# Properties predicted by machine learning for real and hypothetical materials

| formula | space group | theory | plasma frequency [eV] |
|---|---|---|---|
| Sc3ZnN | Imma, No. 74 | ML-r2SCAN | 0.79 |